ML estimates.

| crystal | functional | valence offset (film less substrate) [eV] |
|---|---|---|
| tetragonal HgCdTe$_{2}$(001) [zincblende (100)]/monoclinic BiSe$_{2}$(100) heterostructure | ML-r²SCAN+rVV10 with HSE06 band edges | 0.41 |
| F-43m TiCoSb(110) on Fm-3m PbTe(100) | ML-r²SCAN+rVV10 with HSE06 band edges | 0.02 |
| tetragonal Ba$_{2}$ZnN$_{2}$(110)/rhombohedral BaSiF$_{6}$(11-20) heterostructure | ML-r²SCAN+rVV10 with HSE06 band edges | 6.46 |
| orthorhombic perovskite NaMgF$_{3}$(010)/trigonal MgBr$_{2}$(0001) heterostructure | ML-r²SCAN+rVV10 with HSE06 band edges | -1.65 |